Estimates for ideal, clean interfaces

Within ML-predicted r²SCAN+rVV10, a cubic SrPd$_2$(110)/cubic Co$_2$MnSi(110) stack is found to have a work of separation (WoS) of 2.98 J/m².
a hexagonal NiAs(10$\bar{1}$1)/orthorhombic HfTe$_5$(021) stack was studied in ML-predicted r²SCAN+rVV10, where its work of separation (WoS) equals 0.96 J/m².
Within ML-predicted r²SCAN+rVV10, a trigonal Hf$_2$N$_2$S(0001)/cubic GeTe(100) stack is found to have a work of separation (WoS) of 0.52 J/m².
a monoclinic CuAl(11$\bar{2}$)/trigonal SrZn$_2$As$_2$(10$\bar{1}$1) stack was studied in ML-predicted r²SCAN+rVV10 (remark: this method failed a lab check: work of separation), where its work of separation (WoS) equals 1.33 J/m².
a hexagonal Zn(0001)/tetragonal BaS$_3$(001) stack was studied in ML-predicted r²SCAN+rVV10 (remark: this method failed a lab check: work of separation), where its work of separation (WoS) equals 0.6 J/m².
a tetragonal Nb$_5$Ge$_3$(110)/cubic La(110) stack was studied in ML-predicted r²SCAN+rVV10, where its work of separation (WoS) equals 2.83 J/m².
Within ML-predicted r²SCAN+rVV10, Fm-3m Cu(100) on Cmc21 WP2(010) is found to have a work of separation (WoS) of 2.27 J/m².
an inverse perovskite Ti$_3$InN(100)/tetragonal TiAl$_3$(001) stack was studied in ML-predicted r²SCAN+rVV10, where its work of separation (WoS) equals 3.44 J/m².
Within ML-predicted r²SCAN+rVV10, Pm-3m SmRh(111) on I41/amd ThCl4(101) (remark: this method failed a lab check: work of separation) is found to have a work of separation (WoS) of 1.16 J/m².
Pm-3m TbHg(110) on I4/mmm Cs2HgO2(110) was studied in ML-predicted r²SCAN+rVV10 (remark: this method failed a lab check: work of separation), where its work of separation (WoS) equals 1.55 J/m².
Within ML-predicted r²SCAN+rVV10, a face-centered cubic Ac(100)/tetragonal WSi$_2$(101) stack is found to have a work of separation (WoS) of 2.53 J/m².
a H-phase Ti$_2$AlN(0001)/cubic ScPdSb(100) stack was studied in ML-predicted r²SCAN+rVV10 (remark: this method failed a lab check: work of separation), where its work of separation (WoS) equals 2.84 J/m².
Within ML-predicted r²SCAN+rVV10, an orthorhombic NiGe(001)/tetragonal PtS(101) stack (remark: this method failed a lab check: work of separation) is found to have a work of separation (WoS) of 1.84 J/m².
Within ML-predicted r²SCAN+rVV10, a CrSi2-type TaGe$_2$(10$\bar{1}$0)/tetragonal SrWO$_4$(112) stack (remark: this method failed a lab check: work of separation) is found to have a work of separation (WoS) of 1.12 J/m².
Within ML-predicted r²SCAN+rVV10, C2/m Sr2Ru3O10(100) on Fd-3m Si(111) (remark: this method failed a lab check: work of separation) is found to have a work of separation (WoS) of 2.92 J/m².
P42/mnm MgF2(110) on Pnnm RuSb2(010) was studied in ML-predicted r²SCAN+rVV10, where its work of separation (WoS) equals 0.39 J/m².
a cubic ScN(100)/cubic LiCl(100) stack was studied in ML-predicted r²SCAN+rVV10, where its work of separation (WoS) equals 0.39 J/m².
a hexagonal Pm(0001)/hexagonal HfB$_2$(10$\bar{1}$1) stack was studied in ML-predicted r²SCAN+rVV10, where its work of separation (WoS) equals 2.99 J/m².
Within ML-predicted r²SCAN+rVV10, a face-centered cubic Al(111)/orthorhombic CuSe$_2$(010) stack is found to have a work of separation (WoS) of 1.37 J/m².
a hexagonal WSe$_2$(0001)/tetragonal Ba$_2$ZrO$_4$(001) stack was studied in ML-predicted r²SCAN+rVV10, where its work of separation (WoS) equals 0.41 J/m².
Within ML-predicted r²SCAN+rVV10, a hexagonal Cr$_2$AlC(0001)/tetragonal Hf$_3$Si$_2$(100) stack is found to have a work of separation (WoS) of 4.27 J/m².
Within ML-predicted r²SCAN+rVV10, a hexagonal WC(10$\bar{1}$0)/hexagonal Be(10$\bar{1}$1) stack is found to have a work of separation (WoS) of 4.8 J/m².
Within ML-predicted r²SCAN+rVV10, a hexagonal HfB$_2$(11$\bar{2}$0)/A15 W(100) stack is found to have a work of separation (WoS) of 5.42 J/m².
Within ML-predicted r²SCAN+rVV10, a tetragonal Pt$_2$Si(100)/hexagonal Ho(0001) stack is found to have a work of separation (WoS) of 4.1 J/m².